Estimated by a model fitted to DFT

When As on N's site next to interstitial H in wurtzite AlN (P63mc) is calculated with ML-predicted HSE (remark: shallow levels aren't counted), the triple donor level (3+/2+) above E_v is 0.26 eV.
When Mg_Hf–O_i in hafnium oxide (Pca2_1, orthorhombic) is calculated with estimated HSE (remark: shallow levels aren't counted), the donor level (+/0) above E_v is 0.95 eV.
When Sc_Mg–Co_i in rock-salt magnesium oxide is calculated with ML-estimated HSE (remark: shallow levels aren't counted), the transition level (4+/3+) above E_v is 0.43 eV.
We ran estimated HSE on As_O–Cr_i in rhombohedral lanthanum aluminate (R-3c, rhombohedral) (remark: shallow levels aren't counted) and found that its transition level (6+/5+) above E_v is 1.03 eV.
When Nb on Si's site next to a vacancy of O in α-quartz SiO2 (P3221) is calculated with ML-estimated HSE (remark: shallow levels aren't counted), the acceptor level (0/-) above E_v is 6.04 eV.
We ran estimated HSE on Sr_Hf–V_Hf in zircon-type hafnium silicate (remark: shallow levels aren't counted) and found that its transition level (4-/6-) above E_v is 2.88 eV.
When B on Al's site next to Mg on Al's site in alpha-Al2O3 (R-3c) is calculated with ML-predicted HSE (remark: shallow levels aren't counted), the acceptor level (0/-) above E_v is 1.46 eV.
We ran ML-HSE on Al on Ca's site next to Cl on F's site in CaF2 (Fm-3m) (remark: shallow levels aren't counted) and found that its double donor level (2+/+) above E_v is 1.26 eV.
We ran ML-estimated HSE on Sr_Zr–O_i in baddeleyite (zirconia) (remark: shallow levels aren't counted) and found that its transition level (0/2-) above E_v is 1.72 eV.
When Mo on Si's site next to P on Si's site in diamond cubic Si (Fd-3m) is calculated with estimated HSE (remark: shallow levels aren't counted), the double donor level (2+/+) above E_v is 0.12 eV.
When N_O–Ni_i in argutite (germanium dioxide) is calculated with ML-estimated HSE (remark: shallow levels aren't counted), the acceptor level (0/-) above E_v is 3.57 eV.
When interstitial Ge next to interstitial Li in zinc-blende SiGe (F-43m) (an ordered alloy) is calculated with ML-estimated HSE (remark: shallow levels aren't counted), the transition level (+/-) above E_v is 1.09 eV.
We ran ML-predicted HSE on Mo_C–Be_i in 4H-silicon carbide (remark: shallow levels aren't counted) and found that its triple donor level (3+/2+) above E_v is 0.73 eV.
We ran ML-predicted HSE on the complex formed by Cu at the B position and Y at the B position in h-BN (remark: shallow levels aren't counted) and found that its acceptor level (0/-) above E_v is 2.19 eV.
When Be_i–Cl_i in zinc-blende gallium arsenide (F-43m, cubic) is calculated with ML-estimated HSE (remark: shallow levels aren't counted), the transition level (+/-) above E_v is 1.27 eV.
When Ag_Ga–Cu_i in monoclinic gallium oxide is calculated with ML-HSE (remark: shallow levels aren't counted), the triple donor level (3+/2+) above E_v is 0.14 eV.
When Si_Se–N_i in sphalerite zinc selenide is calculated with estimated HSE (remark: shallow levels aren't counted), the donor level (+/0) above E_v is 0.84 eV.
When Be_Zr–Be_Zr in ordered Hf0.5Zr0.5O2 (Pc, monoclinic) (an ordered alloy) is calculated with ML-predicted HSE (remark: shallow levels aren't counted), the transition level (0/2-) above E_v is 1.67 eV.